# Neural-network predictions (not calculations)

[ML-r²SCAN] tetragonal ZnY₅Se₄ (I4/m, No. 87): product of bulk resistivity and mean free path (ρ0λ) along the optimal axis = 31.5 ×10⁻¹⁶ Ω m²